Estimates, from a fitted model

# ML-estimated elastic constant C11 [GPa]; ML-estimated maximum zone-centre phonon frequency [cm-1]; ML-estimated energy of formation [eV/atom]; ML-estimated elastic modulus E [gigapascals]
Dy0.97Tb0.03: 72, 131, -0.06, 61
Bi3Al5O12: 185, 905, -2.58, 180
Cs0.9Rb0.1Cl: 36.0, 124, -2.29, 22.7
FeI3 (ferric iodide): 24.7, 214, -0.30, 20.1
MgSeO3 (magnesium selenite) [R-3c]: 178, 818, -1.90, 142
CsBrCl2 (caesium dichlorobromide): 13.2, 328, -1.27, 11.3
S0.08Se0.92: 19.1, 367, 0.02, 24.8
Cr2AgRb3O8: 50, 940, -1.80, 30.4